At the ML-r²SCAN+rVV10 level, TaO2Br (2L) (remark: this method failed a lab check) shows a W_sep of 0.26 J/m^2. At the ML-DFT (r2SCAN) level, ScMg2SnC (P4/mmm) shows a shear modulus μ of 52 GPa. At the ML-DFT (r2SCAN) level, a (110) slab of Co16Mn9Si7 (Fm-3m) shows a surface energy σ of 2.4 J/m^2. According to ML-r²SCAN+rVV10, CoTaSe4 (Cm) has an E_f of -0.6 eV/atom. According to ML-DFT (r2SCAN), a (11-26) slab of B4C2GdYb (R-3m) has a surface energy σ of 1.8 J/m^2. At the ML-r²SCAN+rVV10 with HSE06 band edges level, a SiC(110) [F-43m]/NbRuSb(100) heterostructure shows a valence-band edge of SiC above that of NbRuSb of -0.8 eV. According to ML-r²SCAN+rVV10 with HSE06 band edges, a Sr3P2O8(0001)/YCrO3(110) heterostructure has a valence-band edge of Sr3P2O8 above that of YCrO3 of -1.7 eV. At the ML-DFT (r2SCAN) level, AgCu2O6Te (C2/c) shows an estimated electronic band gap of 0.4 eV. At the ML-DFT (r2SCAN) level, Re3Ag deposited on amorphous HfO2, with 2 O/nm² at the interface (remark: a learned potential made the glass) shows an unrelaxed work of separation of 2.0 J/m^2. At the ML-hybrid DFT (HSE06) level, a substitutional S impurity at the P site in CoP2 (P2_1/c) (remark: further charges may be stable) shows a (+/0) level relative to the valence band maximum of 0.7 eV. At the ML model of the study of adsorption in HSE06 (starting from r²SCAN's structures) level, a (110) slab of B3 MgO shows an E_ads(H) from HSE06 of 1.0 eV. At the ML-DFT (r2SCAN) level, a neutral vacant Y site in HfO20Y12 (I23) (in the yttrium-rich limit) shows a formation energy E_f of 13.4 eV.